Estimated by a model fitted to DFT

| compound | functional | remark | work of separation [J/m2] |
|---|---|---|---|
| MgAg(110) deposited on SnS2(0001) | ML-predicted r²SCAN+rVV10 | this method failed a lab check: work of separation | 1.22 |
| P42/n Zr3Si(110) on P63/mcm Zr5Ge3(10-10) | ML-predicted r²SCAN+rVV10 | - | 3.69 |
| Pd(111) deposited on CuFeO2(01-12) | ML-predicted r²SCAN+rVV10 | this method failed a lab check: work of separation | 1.79 |
| Tc(10-10) deposited on Ti6Ge5(011) | ML-predicted r²SCAN+rVV10 | - | 4.28 |